Estimates for ideal, clean interfaces

Fm-3m Rh2P(100) on Pm-3m SrZrO3(100) by surrogate r²SCAN+rVV10 (remark: this method failed a lab check: work of separation) => work of separation 2.19 J/m²
Au(100)/Ag2SO4(001) stack by surrogate r²SCAN+rVV10 (remark: this method failed a lab check: work of separation) => work of separation 1.1 J/m²
Y3Ge4(001)/YGa2(11-20) stack by surrogate r²SCAN+rVV10 => work of separation 1.81 J/m²
Cr3C2(001)/HfGe2(021) stack by surrogate r²SCAN+rVV10 => work of separation 3.26 J/m²
Sr(001) on RuO2(100) (rutile structure) by surrogate r²SCAN+rVV10 (remark: this method has passed no lab check, and failed one on pairs that react) => work of separation 3.85 J/m²
Au2O3(110)/DyCl3(010) stack by surrogate r²SCAN+rVV10 => work of separation 0.92 J/m²
I-4 Cu2ZnSnS4(100) on I4/mmm K2HgO2(001) by surrogate r²SCAN+rVV10 => work of separation 0.26 J/m²
SrS2(112)/orthorhombic SrZrO3(010) stack by surrogate r²SCAN+rVV10 => work of separation 1.15 J/m²
Ni3Se2(11-20)/HoRh(100) stack by surrogate r²SCAN+rVV10 => work of separation 3.42 J/m²
Re(0001)/ZrO2(100) (polar orthorhombic hafnia type) by surrogate r²SCAN+rVV10 (remark: this method failed a lab check: a work of adhesion's change between two substrates) => work of separation 1.82 J/m²
NbTe2(10-1)/ZrSi(001) stack by surrogate r²SCAN+rVV10 => work of separation 1.05 J/m²
P63/mcm Ti5Si3(10-10) on P63/mmc Ti(0001) by surrogate r²SCAN+rVV10 => work of separation 4.39 J/m²
P4/mmm FeNi(001) on R-3 La4Ti3O12(10-14) by surrogate r²SCAN+rVV10 (remark: this method failed a lab check: work of separation) => work of separation 1.38 J/m²
A15 W(100)/Fe(110) stack by surrogate r²SCAN+rVV10 => work of separation 5.25 J/m²
CoAl(100)/In4Se3(010) stack by surrogate r²SCAN+rVV10 (remark: this method failed a lab check: work of separation) => work of separation 1.73 J/m²
P63/mmc Ta4AlC3(0001) on P-3m1 Tm2O2S(0001) by surrogate r²SCAN+rVV10 (remark: this method failed a lab check: work of separation) => work of separation 2.41 J/m²